Neural-network predictions for materials that may not exist:

We ran ML-r2SCAN+rVV10 on monolayer InSe on Mo(110) and found that its unrelaxed work of separation is 4.13 J/m².